Estimates, from a fitted model

For each compound: ML-estimated highest Raman-active frequency [cm⁻¹]; ML-estimated bulk modulus K [GPa]
CdCl4K2: 248, 19
Pt0.15Ni2.85AgN0.88: 574, 190
FeGeKO4: 871, 53
O4RuZr: 730, 230
Al6O26P4Zn7: 1155, 100
Cd2Si: 208, 63
Se4SnSr2 (I4/mmm): 241, 33
Li3Nd2O21Rb9Ru6: 764, 57
magnesium germanium diphosphide: 404, 71
sodium aurate: 585, 67
Sr2Ru2O7: 703, 140
Al2H15Li2Re: 2019, 27
F3Nb2Te2: 469, 53
CeSb6 (Pm-3m): 162, 51
YbScO3: 660, 180
FPdTe4: 253, 40
Cr2O9Pb3W: 812, 110
Ca2Fe2Ga4Gd4O17: 750, 150
Ga0.9Sn0.1: 184, 58
Sr2MnSeO6: 773, 120
BeSb: 447, 71
H8K2NiO10Ru2: 2695, 35
KSi3NbO9: 1153, 64
NdNb3O6: 727, 170
DyS3V: 375, 90
SmMn0.95Co0.05O3: 624, 160
LaFe1.44Co0.36As2 (I4/mmm): 274, 90
Mg2S4Ge: 440, 56
CoRb2Se2: 260, 21
Ge2Se6Si: 461, 23
Sr2NaClO6 (P21/c): 895, 70
Mo2Si: 455, 250